A fitted model's guesses for possibly hypothetical materials (not simulated directly):

Task: estimate the ML-r2SCAN+U result for Mg2NiMnO4 [P4/mmm].
Answer: CBM effective mass 1.4 m_e

Task: estimate the ML-r2SCAN+rVV10 result for C12H8N4O [Fdd2, no. 43].
Answer: CBM effective mass 6 m_e

Task: estimate the ML-r²SCAN result for AgNbO17Pb4Ta4 [P63/m, no. 176].
Answer: CBM effective mass 1.1 m_e

Q: What does ML-r2SCAN+U give for BCaH2O6P [P3221, no. 154]?
A: The CBM effective mass is 0.5 m_e.